Source of all values: a machine-learned model estimating the named method's output, not calculations or measurements. Some random noise has been added.

The ML-HSE06 result for the neutral complex binding energy of a defect pair in SiGe (F-43m) with a single Co interstitial next to In substituting for Si is 1.0 eV.
In this work, the interface segregation energy (referenced to the dopant inside the semiconductor, negative if the best interface site attracts it) for Mg on a host lattice site at the buried interface of Hf5Ge3-covered Si(111) (remark: an idealized interface) at the ML-r2SCAN level is -3.1 eV.
The binding energy that ML-HSE06 assigns to the Ag_i defect paired with the Bi_Si substitutional defect at nearest-neighbour distance in HfSiO4 (I41/amd) (remark: all defects neutral) is 2.0 eV.
Density functional theory with ML-r2SCAN puts the best-site segregation energy (interface minus semiconductor interior) for the P_Si substitutional defect where Ni2B meets Si(111) (remark: an idealized interface) at about -0.89 eV.
For the first-neighbour pair formed by interstitial Ag and an extra Hf atom between lattice sites in bulk 2H-MoS2, the neutral-pair binding energy expected from ML-HSE06 is 0.3 eV.
Checked the ML-r2SCAN+rVV10 relaxed film-substrate work of separation for an overlayer of Ag(001) on fluorite-type CoSi2(111) with S at a coverage of 0.42 ML at the buried interface (remark: this method has passed no lab check, and failed one on pairs that react) and got 1.3 J/m2.
Going by ML-r2SCAN+rVV10, the relaxed work of adhesion for the W(110)/TaN(10-10) (tungsten carbide structure) interface after the addition of 0.75 ML of Cr (remark: this method has passed no lab check, and failed one on pairs that react) should be about 3.9 J/m2.
If you need the cumulative binding energy for the dopant-decorated vacancy Bi2Zn2V in Ge (Fd-3m) (remark: all defects neutral), ML-HSE06 gives 5.6 eV.
Note that the ML-r2SCAN minimum segregation energy (interface minus semiconductor interior, at the most favourable site) for a single Cr interstitial at the buried interface of Os-covered Si(110) (remark: an idealized interface) is -1.82 eV.
Modelling the Au(001)/spinel-type MgGa2O4(001) boundary decorated with Al at an areal density of 5.8 nm^-2 (remark: this method failed a lab check: a work of adhesion's change between two substrates) with ML-r2SCAN+rVV10, one finds that the relaxed separation work (lower of the values for leaving the impurity on the film or on the substrate) is about 1.4 J/m2.
For the relaxed work of separation for the CuAu(101)/cuprite-type Cu2O(111) stack with Mn at 1/4 monolayer coverage between the layers (remark: this method failed a lab check: a work of adhesion's change between two substrates), the ML-r2SCAN+rVV10 value is 2.4 J/m².
The short answer is that the ML-HSE06 capture energy (drop in energy on adding one neutral interstitial to the neutral cluster) for the defect in germanium made by adding an interstitial vanadium atom to a monovacancy with four As substituted in its first shell is 2.41 eV.
